Neural-network predictions for known or invented materials

orthorhombic NH4MnF3 perovskite was studied in ML-r2SCAN+U (remark: without LO-TO splitting), where its highest Γ-point phonon frequency equals 3567 cm⁻¹.

ZrPtSn (P-62m) was studied in ML-r2SCAN meta-GGA (remark: without LO-TO splitting), where its highest Γ-point phonon frequency equals 205 cm⁻¹.

Within ML-r2SCAN meta-GGA, Ce3CdAlS7 (P6_3) (remark: without LO-TO splitting) is found to have a highest Γ-point phonon frequency of 466 cm⁻¹.

Cu2ZrAl (Fm-3m) was studied in ML-r2SCAN meta-GGA (remark: without LO-TO splitting), where its highest Γ-point phonon frequency equals 268 cm⁻¹.

Y2Fe2C3 (C2/m) was studied in ML-r2SCAN meta-GGA (remark: without LO-TO splitting), where its highest Γ-point phonon frequency equals 827 cm⁻¹.

Tl3(B12H12)Br (R-3m) was studied in ML-r2SCAN meta-GGA (remark: without LO-TO splitting), where its highest Γ-point phonon frequency equals 2635 cm⁻¹.

Fe3BiRhSe7 (I-4m2) was studied in ML-r2SCAN+rVV10 (remark: without LO-TO splitting), where its highest Γ-point phonon frequency equals 282 cm⁻¹.

Within ML-r2SCAN+rVV10, Na2TiS3 (C2/m) (remark: without LO-TO splitting) is found to have a highest Γ-point phonon frequency of 354 cm⁻¹.

Within ML-r2SCAN+rVV10, Li2HgSnTeSe3 (Cm) (remark: without LO-TO splitting) is found to have a highest Γ-point phonon frequency of 347 cm⁻¹.

Rb2GdThO3N (Pm) was studied in ML-r2SCAN meta-GGA (remark: without LO-TO splitting), where its highest Γ-point phonon frequency equals 590 cm⁻¹.

Mg2Ti3O8 (P-62m) was studied in ML-r2SCAN meta-GGA (remark: without LO-TO splitting), where its highest Γ-point phonon frequency equals 733 cm⁻¹.

KLi3ICl3 (P4/mbm) was studied in ML-r2SCAN+D4 (remark: without LO-TO splitting), where its highest Γ-point phonon frequency equals 402 cm⁻¹.

RbMoF4 (P2_1/c) was studied in ML-r2SCAN+U (remark: without LO-TO splitting), where its highest Γ-point phonon frequency equals 578 cm⁻¹.

Within ML-r2SCANh, Tl2Ge2ZrO5 (C2/m) (remark: without LO-TO splitting) is found to have a highest Γ-point phonon frequency of 730 cm⁻¹.

Ca2SnGeO6 (C2/c) was studied in ML-r2SCAN meta-GGA (remark: without LO-TO splitting), where its highest Γ-point phonon frequency equals 797 cm⁻¹.

Within ML-r2SCAN meta-GGA, Y5Al2Si2Sn7Mo10 (P4mm) (remark: without LO-TO splitting) is found to have a highest Γ-point phonon frequency of 384 cm⁻¹.